Surrogate-model predictions

{"formula": "orthorhombic Ti9Se2(100)/cubic Fe(110) interface", "xc": "ML-r2SCAN+rVV10", "work of separation [J/m²]": 4.57}
{"formula": "C2/m As2Te3(100) on P4/nmm LaCuOSe(101)", "xc": "ML-r2SCAN+rVV10", "work of separation [J/m²]": 0.63}
{"formula": "hexagonal Mg(0001)/tetragonal CoPt(001) interface", "xc": "ML-r2SCAN+rVV10", "work of separation [J/m²]": 3.42}
{"formula": "tetragonal Y2BiO2(101)/tetragonal NbAs(001) interface", "xc": "ML-r2SCAN+rVV10", "work of separation [J/m²]": 2.18}
{"formula": "orthorhombic CoB(001)/rhombohedral Al2O3(01-12) interface", "xc": "ML-r2SCAN+rVV10", "remark": "this method failed a lab check: work of separation", "work of separation [J/m²]": 1.66}
{"formula": "hexagonal ScB2(11-20)/tetragonal SrO2(001) interface", "xc": "ML-r2SCAN+rVV10", "remark": "this method failed a lab check: work of separation", "work of separation [J/m²]": 5.37}
{"formula": "YSi(010) (CrB type) with a La(001) overlayer", "xc": "ML-r2SCAN+rVV10", "remark": "this method has passed no lab check, and failed one on pairs that react", "work of separation [J/m²]": 1.71}
{"formula": "R-3m MgAl2Se4(0001) on Pn-3m SiC2N4(110)", "xc": "ML-r2SCAN+rVV10", "work of separation [J/m²]": 0.15}
{"formula": "Pnma GeS(001) on P2/c ScNbO4(010)", "xc": "ML-r2SCAN+rVV10", "work of separation [J/m²]": 0.37}
{"formula": "P63/mmc Mg(10-10) on Pnma Co2Si(001)", "xc": "ML-r2SCAN+rVV10", "work of separation [J/m²]": 2.49}
{"formula": "Fm-3m YH2(111) on I41md NbP(001)", "xc": "ML-r2SCAN+rVV10", "work of separation [J/m²]": 2.83}
{"formula": "Si2N2O(010) (sinoite type) with an Au(111) overlayer", "xc": "ML-r2SCAN+rVV10", "remark": "this method failed its lab check", "work of separation [J/m²]": 1.23}
{"formula": "P63/mmc Tl(10-10) on P63/mmc Dy(10-10)", "xc": "ML-r2SCAN+rVV10", "work of separation [J/m²]": 2.17}
{"formula": "cubic Nb3Pt(100)/tetragonal Hf5Te4(100) interface", "xc": "ML-r2SCAN+rVV10", "work of separation [J/m²]": 2.01}
{"formula": "BaO(001) (rock salt type) with a Sr(111) overlayer", "xc": "ML-r2SCAN+rVV10", "remark": "this method failed a lab check: a work of adhesion's change between two substrates", "work of separation [J/m²]": 0.66}
{"formula": "orthorhombic Cu2SnTe3(101)/cubic LuMg(100) interface", "xc": "ML-r2SCAN+rVV10", "work of separation [J/m²]": 2.57}
{"formula": "hexagonal WN(0001)/cubic Pd16S7(110) interface", "xc": "ML-r2SCAN+rVV10", "work of separation [J/m²]": 4.07}
{"formula": "Pm-3m LaB6(111) on Fm-3m CoSi2(111)", "xc": "ML-r2SCAN+rVV10", "work of separation [J/m²]": 2.1}
{"formula": "hcp Tl(10-11)/cubic CoSi(111) interface", "xc": "ML-r2SCAN+rVV10", "work of separation [J/m²]": 2.01}
{"formula": "orthorhombic NbB(001)/bcc Nb(110) interface", "xc": "ML-r2SCAN+rVV10", "work of separation [J/m²]": 4.44}
{"formula": "P-43m Cu3VS4(100) on I-42d CaGeN2(001)", "xc": "ML-r2SCAN+rVV10", "work of separation [J/m²]": 1.16}
{"formula": "fluorite-type PrH2(111)/CsCl-type LiTl(110) interface", "xc": "ML-r2SCAN+rVV10", "work of separation [J/m²]": 1.05}
{"formula": "L12 ThRh3(100)/TiSi2(010) [Cmcm] interface", "xc": "ML-r2SCAN+rVV10", "work of separation [J/m²]": 5.66}
{"formula": "Pm-3n Nb3Pt(110) on R-3m SrZrN2(10-14)", "xc": "ML-r2SCAN+rVV10", "remark": "this method failed a lab check: work of separation", "work of separation [J/m²]": 2.36}